Estimated by a model fitted to DFT

## cubic HoTl(111)/orthorhombic CuTe(001)
ML-predicted r2SCAN+rVV10 results
W_sep: 1.43 J/m2

## cubic antiperovskite K3OI(110)/M-NdNbO4(22-1)
ML-predicted r2SCAN+rVV10 results
W_sep: 0.34 J/m2

## orthorhombic TcP3(100)/monoclinic Sr2B2O5(100)
ML-predicted r2SCAN+rVV10 results
W_sep: 0.57 J/m2

## Fd-3m LuRh2(110) on Fm-3m KF(100)
ML-predicted r2SCAN+rVV10 results
remark: this method failed a lab check: work of separation
W_sep: 0.8 J/m2

## body-centered cubic Nb(110)/orthorhombic CaAg(010)
ML-predicted r2SCAN+rVV10 results
W_sep: 1.84 J/m2

## α-CaF2(110)/cubic Xe(110)
ML-predicted r2SCAN+rVV10 results
W_sep: 0.13 J/m2

## double perovskite Ca3WO6(001)/B1 LiF(100)
ML-predicted r2SCAN+rVV10 results
W_sep: 0.73 J/m2

## 1:2 ordered perovskite Ba3MgNb2O9(0001)/hexagonal perovskite Ba5Ta4O15(0001)
ML-predicted r2SCAN+rVV10 results
W_sep: 1.76 J/m2

## orthorhombic YGe(010)/tetragonal Mo2N(100)
ML-predicted r2SCAN+rVV10 results
W_sep: 3.14 J/m2

## face-centered cubic Al(110)/cubic BaSnO3(100)
ML-predicted r2SCAN+rVV10 results
remark: this method failed a lab check: work of separation
W_sep: 1.98 J/m2

## body-centered cubic Nb(110)/tetragonal Ba2Nb5O9(001)
ML-predicted r2SCAN+rVV10 results
W_sep: 2.24 J/m2

## hexagonal NiSb(10-10)/cubic LiBr(100)
ML-predicted r2SCAN+rVV10 results
remark: this method failed a lab check: work of separation
W_sep: 0.23 J/m2

## Au(111) on LaOBr(001) (matlockite structure)
ML-predicted r2SCAN+rVV10 results
remark: this method failed a lab check: a work of adhesion's change between two substrates
W_sep: 0.38 J/m2

## Pm-3m TaIr3(110) on F-43m CdTe(110)
ML-predicted r2SCAN+rVV10 results
remark: this method failed a lab check: work of separation
W_sep: 2.18 J/m2

## cubic LaPd3(100)/orthorhombic AuSn4(110)
ML-predicted r2SCAN+rVV10 results
W_sep: 2.76 J/m2

## B-type pentoxide-type Nb2O5(100)/RuAl(110) interface
ML-predicted r2SCAN+rVV10 results
remark: this method failed a lab check: a work of adhesion's change between two substrates
W_sep: 1.49 J/m2

## ζ-Fe2N-type V2C(110)/rhombohedral RbHoO2(10-14)
ML-predicted r2SCAN+rVV10 results
remark: this method failed a lab check: work of separation
W_sep: 1.89 J/m2

## Pm-3m Pd3Sn(111) on P3121 GaAsO4(0001)
ML-predicted r2SCAN+rVV10 results
remark: this method failed a lab check: work of separation
W_sep: 1.34 J/m2

## Fm-3m Co2FeSi(110) on Pnma CaTiO3(001)
ML-predicted r2SCAN+rVV10 results
remark: this method failed a lab check: work of separation
W_sep: 1.73 J/m2

## orthorhombic TiSi(001)/orthorhombic Y4C5(110)
ML-predicted r2SCAN+rVV10 results
W_sep: 2.77 J/m2

## cubic CdSe(110)/γ-Sr2GeSe4(100)
ML-predicted r2SCAN+rVV10 results
W_sep: 0.55 J/m2

## tetragonal Hf2Ge(112)/TiO2(101) (P42/mnm)
ML-predicted r2SCAN+rVV10 results
remark: this method failed a lab check: work of separation
W_sep: 2.69 J/m2

## orthorhombic Ag3PS4(010)/chalcopyrite-type CuPN2(110)
ML-predicted r2SCAN+rVV10 results
W_sep: 0.82 J/m2

## sinoite-type Si2N2O(010)/Na(110) interface
ML-predicted r2SCAN+rVV10 results
remark: this method failed its lab check
W_sep: 1.41 J/m2